Estimates, from a fitted model

For each compound: ML-estimated Debye θ [K]; ML-estimated coefficient of linear thermal expansion [ppm/K]; ML-estimated Youngs modulus [GPa]; ML-estimated average atomic volume [Å³/atom]
AgZnN = 301, 13.6, 116, 13.80
SrGa0.56Al0.44Ge = 281, 15.4, 86, 25.0
AlTa3 = 240, 7.1, 171, 17.35
I-42m Ir4Sn6Sr = 251, 9.8, 144, 21.3
I4/mmm CeN3 = 348, 14.6, 107, 14.21
F222 Ga2Ba5O8 = 304, 13.2, 98, 17.44
AlSiRh = 443, 10.5, 199, 14.16
Pm-3m Ca0.08La0.92Pd3 = 279, 13.4, 135, 18.31
Ce4Se4S3 = 256, 14.4, 84, 24.9
SnTi2ZrC2 = 555, 8.4, 263, 14.24
NaRh0.7W0.3Ge = 233, 18.1, 80, 18.96
AgO2 = 308, 12.6, 86, 12.13
LaAlPO0.94F0.06 = 347, 11.4, 111, 18.75
Au1.8Ag1.2Cu4 = 252, 15.7, 117, 14.10
Co3MnC = 398, 9.9, 202, 10.37
Co3Mn14Sm2 = 355, 16.2, 149, 14.42
TmSAl = 337, 12.8, 129, 19.88
Rb5Ge2O6 = 242, 21.8, 40.8, 19.89
CoV2LaSrO9 = 387, 9.7, 100, 13.42
GdSiAu = 262, 12.5, 123, 20.4
PdSn2Sr = 211, 17.1, 64, 24.9
In5IrSm = 241, 14.0, 109, 22.9
Fe2K6C4SeO16 = 361, 21.5, 56, 13.82
BeCo0.95Ag0.05 = 647, 11.4, 247, 9.17